According to ML-r²SCAN with HSE06 band edges, B vacancy in YBO3 (space group Pnma) (in the growth that favours it most) (remark: further charges may be stable) has a defect formation energy at mid-gap of 2.17 eV.
At the ML-r²SCAN with HSE06 band edges level, N vacancy in Ti3O3N2 (space group Cm) (in the growth that favours it most) (remark: further charges may be stable) shows a defect formation energy at mid-gap of 0.25 eV.
At the ML-r²SCAN with HSE06 band edges level, Li replacing Sr in Sr<sub>2</sub>Bi<sub>2</sub>O<sub>2</sub>Se<sub>3</sub> (space group C2/m) (in the growth limit that most favours this defect) (remark: further charges may be stable) shows a defect formation energy at mid-gap of 0.04 eV.
According to an ML model of the study of a defect (r²SCAN+rVV10, against HSE06's band edges), interstitial H in La<sub>3</sub>Cu<sub>3</sub>Bi<sub>4</sub> (space group I-43d) (remark: further charges may be stable) has a ΔH<sub>f</sub> of the defect at E<sub>F</sub> = E<sub>VBM</sub> + E<sub>g</sub>/2 in its most favorable growth limit of 1.35 eV.
At the ML-r²SCAN with HSE06 band edges level, Al replacing B in Bi<sub>3</sub>(TeO<sub>6</sub>)(BO<sub>3</sub>) (space group P6<sub>3</sub>) (in the growth limit that most favours this defect) (remark: further charges may be stable) shows a defect formation energy at mid-gap of 1.17 eV.
At the ML-r²SCAN with HSE06 band edges level, interstitial H in octalithium plumbate (space group R-3) (in the growth limit that most favours this defect) (remark: further charges may be stable) shows a defect formation energy at mid-gap of 0.67 eV.
According to ML-r²SCAN with HSE06 band edges, Ba replacing O in strontium monoxide (space group Fm-3m) (in the growth limit that most favours this defect) (remark: further charges may be stable) has a defect formation energy at mid-gap of 3.57 eV.
According to ML-r²SCAN+rVV10 with HSE06 band edges, Zn on Ca's site in CaZnTe2 (space group P-4m2) (in the growth that favours it most) (remark: further charges may be stable) has a defect formation energy at mid-gap of 0.07 eV.
At the ML-r²SCAN+rVV10 with HSE06 band edges level, Pb replacing Zn in AgZnGaTe<sub>3</sub> (space group Cm) (in the growth limit that most favours this defect) (remark: further charges may be stable) shows a defect formation energy at mid-gap of 0.94 eV.
At the ML-r²SCAN with HSE06 band edges level, O replacing C in carborundum (space group P6<sub>3</sub>mc) (in the growth limit that most favours this defect) (remark: further charges may be stable) shows a defect formation energy at mid-gap of 2.64 eV.
At the ML-r²SCAN with HSE06 band edges level, an O monovacancy (VO) in Pr3ErO6 (space group Ia-3, No. 206) (at the chemical potential limit most favorable to the defect) (remark: further charges may be stable) shows a defect formation energy at mid-gap of -1.51 eV.
According to ML-r²SCAN with HSE06 band edges, a vacant Sb site in Cs<sub>3</sub>In<sub>2</sub>Sb<sub>3</sub> (space group Cmcm) (in the growth limit that most favours this defect) (remark: further charges may be stable) has a defect formation energy at mid-gap of 0.88 eV.
At the ML model of the study of a defect (r²SCAN+rVV10, against HSE06's band edges) level, Ag replacing Cd in BaCdO<sub>2</sub> (space group Pnma) (remark: further charges may be stable) shows a ΔH<sub>f</sub> of the defect at E<sub>F</sub> = E<sub>VBM</sub> + E<sub>g</sub>/2 in its most favorable growth limit of 0.75 eV.
At the ML-r²SCAN with HSE06 band edges level, Sn replacing P in BeCaSi<sub>2</sub>P<sub>4</sub> (space group I-4) (in the growth limit that most favours this defect) (remark: further charges may be stable) shows a defect formation energy at mid-gap of 1.70 eV.
At the ML model of the study of a defect (r²SCAN, against HSE06's band edges) level, Fe on In's site in InS (space group Pnnm) (remark: further charges may be stable) shows a ΔH<sub>f</sub> of the defect at E<sub>F</sub> = E<sub>VBM</sub> + E<sub>g</sub>/2 in its most favorable growth limit of 1.40 eV.
According to ML-r²SCAN with HSE06 band edges, Hf replacing Y in yttrium sesquioxide (space group Pnma) (in the growth limit that most favours this defect) (remark: further charges may be stable) has a defect formation energy at mid-gap of -1.10 eV.
According to ML-r²SCAN with HSE06 band edges, Cl on Se's site in ZnInPSe (space group R3m) (in the growth that favours it most) (remark: further charges may be stable) has a defect formation energy at mid-gap of 0.22 eV.
According to an ML model of the study of a defect (r²SCAN, against HSE06's band edges), Rh on Bi's site in Sr2ErBiO6 (space group C2/m) (remark: further charges may be stable) has a ΔH<sub>f</sub> of the defect at E<sub>F</sub> = E<sub>VBM</sub> + E<sub>g</sub>/2 in its most favorable growth limit of 0.60 eV.
According to an ML model of the study of a defect (r²SCAN, against HSE06's band edges, with one trapped carrier's self-interaction removed), interstitial H in ordered Ga<sub>0.25</sub>Al<sub>0.75</sub>N (space group Pmn2<sub>1</sub>) (remark: further charges may be stable) has a ΔH<sub>f</sub> of the defect at E<sub>F</sub> = E<sub>VBM</sub> + E<sub>g</sub>/2 in its most favorable growth limit of 2.33 eV.
At the ML model of the study of a defect (r²SCAN+rVV10, against HSE06's band edges) level, interstitial Ni in SrCaMgP<sub>2</sub> (space group Cmc2<sub>1</sub>) (remark: further charges may be stable) shows a ΔH<sub>f</sub> of the defect at E<sub>F</sub> = E<sub>VBM</sub> + E<sub>g</sub>/2 in its most favorable growth limit of 1.34 eV.
According to ML-r²SCAN with HSE06 band edges, C replacing O in yttrium(III) phosphate (space group I4<sub>1</sub>/amd) (in the growth limit that most favours this defect) (remark: further charges may be stable) has a defect formation energy at mid-gap of 4.42 eV.
According to ML-r²SCAN+rVV10 with HSE06 band edges, a vacant S site in SbAsS<sub>4</sub> (space group P-1) (in the growth limit that most favours this defect) (remark: further charges may be stable) has a defect formation energy at mid-gap of 0.58 eV.
According to ML-r²SCAN with HSE06 band edges, F replacing S in BeAlHg<sub>2</sub>Te<sub>2</sub>S<sub>2</sub> (space group P-1) (in the growth limit that most favours this defect) (remark: further charges may be stable) has a defect formation energy at mid-gap of 1.43 eV.
At the ML model of the study of a defect (r²SCAN+rVV10, against HSE06's band edges) level, interstitial H in germanium(II) selenide (space group Pnma) (remark: further charges may be stable) shows a ΔH<sub>f</sub> of the defect at E<sub>F</sub> = E<sub>VBM</sub> + E<sub>g</sub>/2 in its most favorable growth limit of 1.63 eV.
According to ML-r²SCAN+rVV10 with HSE06 band edges, Li replacing Cd in Cd<sub>2</sub>SnSiAs<sub>4</sub> (space group I-4) (in the growth limit that most favours this defect) (remark: further charges may be stable) has a defect formation energy at mid-gap of 0.37 eV.
At the ML model of the study of a defect (r²SCAN, against HSE06's band edges) level, interstitial H in Mg<sub>4</sub>As<sub>2</sub>Te (space group P6<sub>3</sub>/mmc) (remark: further charges may be stable) shows a ΔH<sub>f</sub> of the defect at E<sub>F</sub> = E<sub>VBM</sub> + E<sub>g</sub>/2 in its most favorable growth limit of 1.56 eV.
According to ML-r²SCAN+rVV10 with HSE06 band edges, a vacant Hf site in RbAgHfTe<sub>3</sub> (space group P2<sub>1</sub>/m) (in the growth limit that most favours this defect) (remark: further charges may be stable) has a defect formation energy at mid-gap of 1.18 eV.
According to ML-r²SCAN with HSE06 band edges, Zr replacing La in La<sub>2</sub>Cu<sub>2</sub>O<sub>2</sub>TeS (space group P4mm) (in the growth limit that most favours this defect) (remark: further charges may be stable) has a defect formation energy at mid-gap of 1.55 eV.
According to ML-r²SCAN+rVV10 with HSE06 band edges, Ba replacing Er in CsErZnTe<sub>3</sub> (space group Cmcm) (in the growth limit that most favours this defect) (remark: further charges may be stable) has a defect formation energy at mid-gap of 0.45 eV.
According to ML-r²SCAN+rVV10 with HSE06 band edges, a Se interstitial in Zn<sub>2</sub>GeSe<sub>4</sub> (space group I-4) (in the growth limit that most favours this defect) (remark: further charges may be stable) has a defect formation energy at mid-gap of 2.10 eV.
According to ML-r²SCAN with HSE06 band edges, the H interstitial (H_i) in Sr2CoTaO6 (space group Fm-3m, No. 225) (at the chemical potential limit most favorable to the defect) (remark: further charges may be stable) has a defect formation energy at mid-gap of 0.98 eV.
According to an ML model of the study of a defect (r²SCAN, against HSE06's band edges), interstitial S in ZnGeO3 (space group R3c) (remark: further charges may be stable) has a ΔH<sub>f</sub> of the defect at E<sub>F</sub> = E<sub>VBM</sub> + E<sub>g</sub>/2 in its most favorable growth limit of 4.12 eV.